Surrogate-model predictions

{"compound": "AgMg(110)/titanium dioxide (100) (rutile structure) stack", "method": "ML-r²SCAN+rVV10", "remark": "this method failed a lab check: a work of adhesion's change between two substrates", "separation work [J/m2]": 1.24}